ML estimates for real and hypothetical materials (not simulated directly):

Crystal	Space group	Theory	Formation energy per atom [eV/atom]
KLiScTiF9	P-1	ML-DFT-r2SCAN	-3.72
Na10SrY2Al2W2O16	Pmmn	ML-DFT-r2SCAN	-2.47
LaMnCoP2	I-4m2	ML-DFT-r2SCAN	-0.99
sodium fluoride (NaF3)	R-3m	ML-DFT-r2SCAN	-1.41
Na2HgGeTeSe3	Cm	ML-DFT-r2SCAN	-0.67
Ca3MgBr8	I4mm	ML-r2SCAN+rVV10	-2.11
SrCa3Mg2Sb2N2	P63/mmc	ML-DFT-r2SCAN	-1.09
Zr-Co-Ir-Cu compound Zr8Co2IrCu	C222	ML-DFT-r2SCAN	-0.26
praseodymium ruthenium silicide (PrRu2Si2)	P4/nmm	ML-DFT-r2SCAN	-0.84
Ag2Mg2AlV3O12	Cc	ML-DFT-HSE06	-2.30
Hf(CO3)2	Pa-3	ML-r2SCANh	-2.18
CsAs2IO8	C2/m	ML-DFT-r2SCAN	-1.08